A neutral V_Bi center in Bi12WO20 [I23] (in the bismuth-rich limit) was studied in ML-r²SCAN, where its energy of formation equals 0.6 eV. Within ML-r2SCAN+rVV10, amorphous (HfO2)0.638(SiO2)0.298(La2O3)0.064 (remark: a learned potential made the glass) is found to have a density ρ of 7.0 g cm⁻³.